Estimates for ideal, clean interfaces

- monoclinic NbSe3(001) on an orthorhombic Sr2Nb2O7(010) substrate: surrogate r2SCAN+rVV10 (remark: this method failed a lab check: work of separation) work of separation 0.3 J/m²
- bcc Nb(110) on a cubic LuRh2(110) substrate: surrogate r2SCAN+rVV10 work of separation 4.5 J/m²